Estimates, from a fitted model

# ML-estimated E_g [eV]; ML-estimated static dielectric constant; ML-estimated hardness [GPa]; ML-estimated Debye temperature [K]; ML-estimated bulk modulus K [gigapascals]
As0.01Pb0.99S: 0.45 218 0.63 190 53
LiTi0.8Si1.2O4: 1.97 9.8 11.7 670 113
Cs1.98Rb0.02LiYCl6: 7.49 8.3 0.91 200 21.8
Nb2.85Sb0.15SBr7: 0.85 8.9 2.19 180 25.9
MgSnSb2: 0.69 14.0 2.36 220 43.9
CaGaSbS0.94O0.06: 1.23 15.9 3.17 240 48.2
Sc3As9SO29: 5.11 8.0 5.2 390 46.1
InAs0.98Bi0.02: 0.34 15.3 3.65 240 59
Cu2GeSe1.64S1.36: 1.28 13.7 3.07 270 71
P63/mmc WS0.03Se1.97: 1.58 12.4 4.28 230 51
Pr4S3O4: 2.55 17.5 5.4 320 93
NaNd0.82Fe0.18O2: 2.77 17.2 4.81 400 95
La0.1Nd1.9O3: 4.90 22.1 6.9 360 136
Pca21 K4Ge(FSe3)4: 2.05 10.1 0.95 170 16.0
Cs2LiLa0.35Sb0.65Br6: 2.94 9.7 0.72 130 14.2
K0.1Rb0.9F: 9.93 6.3 0.393 230 28.1